Rough figures, taken from calculations and perturbed at random.

The approximate r2SCAN+rVV10 with HSE06 band edges prediction for the ΔEv (HfSe₂ relative to Mo₀.₂₅W₀.₇₅Se₂) of Mo₀.₂₅W₀.₇₅Se₂/HfSe₂ bilayer (remark: this method failed a lab check: barrier for holes) is -0.35 eV.
The approximate HSE06 hybrid DFT value of the relative energy (As site in bulk-like Al₀.₅Ga₀.₅As vs. main interface site) for the Al₀.₅Ga₀.₅As/GaAs(001) heterostructure with an interfacial As atom replaced by Se (1.56×10¹⁴ per cm²) is about -0.03 eV.
The approximate r2SCAN meta-GGA functional places the migration energy barrier Em parallel to the (0 0 1) plane for diffusion of interstitial Br in ordered zinc-blende In₀.₅Ga₀.₅As (1- charge state) at 1.05 eV.
In approximate HSE06 hybrid DFT, the impurity segregation energy (interface minus bulk GaAs) associated with the In₀.₂₅Ga₀.₇₅As/GaAs(001) heterostructure with an interfacial As atom replaced by P (1.56×10¹⁴ per cm²) is 0.01 eV.
Result for Al on B's site next to a vacancy of N in h-BN (P63/mmc), approximate HSE06 hybrid DFT level, pair binding energy (positive if bound) for Fermi energy at mid-gap: 2.57 eV.
Question: For Cu migration by the vacancy mechanism in MgO (Fm-3m, rock-salt, on Mg's site, paired with a vacancy of Mg, charge -2, unpaired electrons: 1) (remark: The lowest form has the vacancy as far from the guest as the definition allows, so they may repel, and be kept together only by the definition), what is the highest saddle-point energy for solute jumps in approximate HSE06 hybrid DFT? Answer: about 0.69 eV.
The migration energy (Em) for three-dimensional transport obtained with approximate r2SCAN meta-GGA for Ni migration by the interstitial mechanism in Y3Al5O12 (Ia-3d, garnet, charge 0) is about 0.6 eV.
Within the approximate r2SCAN+rVV10 with HSE06 band edges approximation, the ΔEv (WSeTe relative to YOBr) for YOBr/WSeTe bilayer (remark: this method failed a lab check: barrier for holes) takes the value 3.09 eV.
Here the impurity segregation energy (interface minus bulk GaN) for the AlN/GaN(0001) heterostructure with an interfacial N atom replaced by P (0.71×10¹⁴ per cm²) is given by approximate r2SCAN meta-GGA as about 0.0 eV.
